Machine-learning estimates, not calculations

{"compound": "I4/mcm Hf2Ge(101) on I41/amd Sn(101)", "method": "ML-estimated r2SCAN+rVV10", "work of separation [J/m²]": 2.43}
{"compound": "cubic ScAs(100)/NiAs-type RhTe(10-11)", "method": "ML-estimated r2SCAN+rVV10", "work of separation [J/m²]": 1.57}
{"compound": "hexagonal CdS(11-20)/cubic Cs2PtCl6(110)", "method": "ML-estimated r2SCAN+rVV10", "work of separation [J/m²]": 0.18}
{"compound": "Pm-3m LaPb3(100) on P-3m1 La2O2S(0001)", "method": "ML-estimated r2SCAN+rVV10", "remark": "this method failed a lab check: work of separation", "work of separation [J/m²]": 0.87}
{"compound": "Td-WTe2(001)/tetragonal PdHg(101)", "method": "ML-estimated r2SCAN+rVV10", "work of separation [J/m²]": 0.76}
{"compound": "tetragonal Zr2Ni(101)/cubic CoSi2(110)", "method": "ML-estimated r2SCAN+rVV10", "work of separation [J/m²]": 3.96}
{"compound": "AuCu3-type TmIn3(100)/CaFe2O4-type SrY2O4(001)", "method": "ML-estimated r2SCAN+rVV10", "remark": "this method failed a lab check: work of separation", "work of separation [J/m²]": 1.22}
{"compound": "ε-ZnO2H2(010)/β-TeO3(0001)", "method": "ML-estimated r2SCAN+rVV10", "work of separation [J/m²]": 1.74}
{"compound": "cubic Cu3Au(111)/cubic HoTl(110)", "method": "ML-estimated r2SCAN+rVV10", "work of separation [J/m²]": 2.49}
{"compound": "cubic SrMg(100)/cubic YPt3(110)", "method": "ML-estimated r2SCAN+rVV10", "work of separation [J/m²]": 4.04}
{"compound": "Nb(110) on NaF(110) (rock salt structure)", "method": "ML-estimated r2SCAN+rVV10", "remark": "this method failed a lab check: a work of adhesion's change between two substrates", "work of separation [J/m²]": 0.9}
{"compound": "cubic NbO(100)/orthorhombic BaCl2(100)", "method": "ML-estimated r2SCAN+rVV10", "remark": "this method failed a lab check: work of separation", "work of separation [J/m²]": 0.63}
{"compound": "Pnma ZrPtGe(100) on I41/amd YSi2(101)", "method": "ML-estimated r2SCAN+rVV10", "work of separation [J/m²]": 3.45}
{"compound": "tetragonal Mo2B(101)/cubic Lu2Ti2O7(100)", "method": "ML-estimated r2SCAN+rVV10", "remark": "this method failed a lab check: work of separation", "work of separation [J/m²]": 1.65}
{"compound": "orthorhombic Ni2Ge(001)/orthorhombic ScAlN2(100) [wurtzite (11-20)]", "method": "ML-estimated r2SCAN+rVV10", "remark": "this method failed a lab check: work of separation", "work of separation [J/m²]": 2.16}
{"compound": "Fd-3m ScNi2(100) on Fd-3m Lu2Ti2O7(100)", "method": "ML-estimated r2SCAN+rVV10", "remark": "this method failed a lab check: work of separation", "work of separation [J/m²]": 2.75}
{"compound": "hexagonal WC(10-10)/cubic Ta3Al2C(100)", "method": "ML-estimated r2SCAN+rVV10", "work of separation [J/m²]": 4.2}
{"compound": "cubic LuRh2(110)/hexagonal Co(0001)", "method": "ML-estimated r2SCAN+rVV10", "work of separation [J/m²]": 3.55}
{"compound": "bcc Mo(110)/WC-type ZrTe(10-11)", "method": "ML-estimated r2SCAN+rVV10", "work of separation [J/m²]": 3.32}
{"compound": "cubic LiBr(100)/hexagonal LaSeF(10-10)", "method": "ML-estimated r2SCAN+rVV10", "work of separation [J/m²]": 0.38}
{"compound": "tetragonal CuAl2(101)/hexagonal V2AlC(0001)", "method": "ML-estimated r2SCAN+rVV10", "work of separation [J/m²]": 4.08}
{"compound": "Fm-3m Cu(111) on Fm-3m RbBr(100)", "method": "ML-estimated r2SCAN+rVV10", "remark": "this method failed a lab check: work of separation", "work of separation [J/m²]": 0.35}
{"compound": "Fm-3m PtSn2(110) on I41/amd ZrSiO4(100)", "method": "ML-estimated r2SCAN+rVV10", "remark": "this method failed a lab check: work of separation", "work of separation [J/m²]": 0.43}
{"compound": "hexagonal Co(10-10)/rhombohedral KDyS2(10-11)", "method": "ML-estimated r2SCAN+rVV10", "remark": "this method failed a lab check: work of separation", "work of separation [J/m²]": 1.22}